Rough figures, taken from calculations and perturbed at random.

Entry for Nb substituting for Mo adjacent to P substituting for S (NbMo–PS) in 2H-MoS2 (P6_3/mmc): approximate HSE06 binding energy (positive if they attract) (Nb_Mo(-1) + P_S(-1) + 2 h⁺ → Nb_Mo–P_S(0)) = about 0.52 eV.
According to approximate r2SCAN, the migration barrier (in all three dimensions) for Cu interstitial migration in rhombohedral LaAlO3 (q = +2, unpaired electrons: 1) equals 1.84 eV.
For Pt migration by the vacancy mechanism in Ru (P63/mmc, hcp, on Ru's site, paired with a vacancy of Ru), the approximate r2SCAN upper bound on the migration barrier (in all three dimensions) is about 2.8 eV.
If approximate r2SCAN+rVV10 with HSE06 band edges is used for a vertical PtSeS/MoSe2 heterostructure of monolayers (remark: this method failed a lab check: barrier for holes), the resulting hole barrier from the lower sheet into the upper is about 0.60 eV.
In the case of C substituting for O adjacent to Ta substituting for Hf (CO–TaHf) in monoclinic HfO2 (P2_1/c), the lowest energy found relative to the nearest pair (charge -1, 3.84 Å apart) from approximate r2SCAN is 0.81 eV.
Entry for N interstitial migration in ordered crystalline InGaZnO4 (q = -1): approximate HSE06 migration barrier (along [0 1 0]) = about 1.44 eV.
With the approximate r2SCAN functional, the free energy of segregation to grain boundaries for K in Al at 850 K works out to about -1.6 eV.
At the approximate r2SCAN level, the free energy of segregation to grain boundaries for W solute in Ir at 600 K is -0.09 eV.
